Compound, Symmetry, System, Method, Result
GdB₂, P6/mmm, (101̄1) surface, an ML model of the study of adsorption in HSE06+D4 (starting from r²SCAN's structures), adsorption energy of S by HSE06+D4 -3.2 eV
ZrHf₂N, Cmmm, (1 0 0) surface, ML-RPBE, adsorption energy of OH by RPBE -2.1 eV
HfTiTe4, P2/m, (001) surface, ML-RPBE, adsorption energy of O by RPBE 0.7 eV
ZrBeB, P6̄m2, (101̄1) surface, "ML-BEEF-vdW, on RPBE's structures", adsorption energy of OH by BEEF-vdW -2.2 eV
Ta₅IrSi₂, I4/mcm, (0 0 1) surface, an ML model of the study of adsorption in HSE06 (starting from r²SCAN+rVV10's structures), adsorption energy of H by HSE06 -1.2 eV
Er₂Rh₃Ge, R3̄m, (0001) surface, ML-RPBE, adsorption energy of O by RPBE -0.8 eV
CuLuMo2O8, C2/c, (010) surface, an ML model of the study of adsorption in HSE06+D4 (starting from r²SCAN's structures), adsorption energy of COOH by HSE06+D4 -0.6 eV
Zn₂Mn₃O₈, C2/m, (1 0 0) surface, ML-r²SCAN, adsorption energy of CO by r2SCAN -0.4 eV